Estimates, from a fitted model

"Ga2RuSm2","ML-estimated thermal conductivity κ","10.2 W/mK"

"MnS₆Ti₃","ML-estimated thermal conductivity κ","1.20 W/mK"

"Zn₀.₃Mg₀.₇Se","ML-estimated thermal conductivity κ","1.61 W/mK"